Machine-learning estimates, not calculations

{"formula": "Ag(111)/Re-ended rhenium diboride-type ReB2(0001) interface", "xc": "ML-r2SCAN+rVV10", "remark": "this method has passed no lab check, and failed one on pairs that react", "ideal work of separation [J m⁻²]": 2.98}